Machine-learning estimates for materials that may not exist

When cubic CoO(100) contacted by fcc Al(111) is calculated with ML-r²SCAN+rVV10 with HSE06 band edges (remark: this method failed a lab check), the E_c − E_F at the interface is 1.88 eV. When P63/mmc Zn(0001) on I4/mmm Bi2O2Se(101) is calculated with ML-r²SCAN+rVV10 with HSE06 band edges (remark: this method failed a lab check), the E_c − E_F at the interface is -0.47 eV. We ran ML-r²SCAN+rVV10 with HSE06 band edges on Fd-3m LaNi2(111) on Fd-3m C(111) (remark: this method failed a lab check) and found that its E_c − E_F at the interface is 4.16 eV. When ferroelectric orthorhombic ZrO2(100) contacted by fcc Cu(110) is calculated with ML-r²SCAN+rVV10 with HSE06 band edges (remark: this method failed a lab check), the E_c − E_F at the interface is 1.19 eV. We ran ML-r²SCAN+rVV10 with HSE06 band edges on tetragonal CdZnTe2(112) [zincblende (110)] contacted by hexagonal AlB2(10-12) (remark: this method failed a lab check) and found that its E_c − E_F at the interface is 0.67 eV. We ran ML-r²SCAN+rVV10 with HSE06 band edges on orthorhombic Ag2BaSnSe4(001) contacted by Mn5Si3-type Y5Si3(0001) (remark: this method failed a lab check) and found that its E_c − E_F at the interface is 0.46 eV. When tetragonal Ba2TiSi2O8(100) contacted by trigonal PtSe2(0001) is calculated with ML-r²SCAN+rVV10 with HSE06 band edges (remark: this method failed a lab check), the E_c − E_F at the interface is 2.29 eV. When trigonal Hf2N2S(0001) contacted by bcc W(100) is calculated with ML-r²SCAN+rVV10 with HSE06 band edges (remark: this method failed a lab check), the E_c − E_F at the interface is 0.10 eV. When tetragonal Cu2ZnSnSe4(100) contacted by hexagonal Co(0001) is calculated with ML-r²SCAN+rVV10 with HSE06 band edges (remark: this method failed a lab check), the E_c − E_F at the interface is 0.24 eV. We ran ML-r²SCAN+rVV10 with HSE06 band edges on orthorhombic Sr2Sn(100) contacted by cubic YMg(100) (remark: this method failed a lab check) and found that its E_c − E_F at the interface is -0.03 eV. When TiSi2-type RuAl2(111) contacted by cubic Sc3InN(110) is calculated with ML-r²SCAN+rVV10 with HSE06 band edges (remark: this method failed a lab check), the E_c − E_F at the interface is 0.82 eV. We ran ML-r²SCAN+rVV10 with HSE06 band edges on Pnma TiB(001) on I4/mmm Na2HgO2(001) (remark: this method failed a lab check) and found that its E_c − E_F at the interface is 0.78 eV.